Estimates for ideal, clean interfaces

1. Nb<sub>4</sub>N<sub>5</sub>(001) covered by ZrN(100): estimated r²SCAN+rVV10 work of separation 2.63 J m⁻²
2. AlGaAs<sub>2</sub>(100) [zincblende (110)] covered by tetragonal PbTiO<sub>3</sub>(100): estimated r²SCAN+rVV10 work of separation 0.99 J m⁻²
3. Bi<sub>2</sub>SiO<sub>5</sub>(100) covered by W<sub>2</sub>B(001): estimated r²SCAN+rVV10 (remark: this method failed a lab check: work of separation) work of separation 4 J m⁻²
4. HoAs(100) covered by TiAl(101): estimated r²SCAN+rVV10 work of separation 1.79 J m⁻²
5. BaMg<sub>2</sub>Bi<sub>2</sub>(0001) covered by SrCaSi(001): estimated r²SCAN+rVV10 work of separation 1.29 J m⁻²
6. MoSi<sub>2</sub>(001) covered by NbSe<sub>3</sub>(10-1): estimated r²SCAN+rVV10 work of separation 0.68 J m⁻²
7. rhombohedral Al<sub>2</sub>O<sub>3</sub>(01-12) covered by YH<sub>2</sub>(110): estimated r²SCAN+rVV10 (remark: this method failed a lab check: work of separation) work of separation 1.35 J m⁻²
8. AgMg(110) on a TiAl-terminated antiperovskite-type Ti<sub>3</sub>AlN(111) substrate: estimated r²SCAN+rVV10 (remark: this method has passed no lab check, and failed one on pairs that react) work of separation 2.63 J m⁻²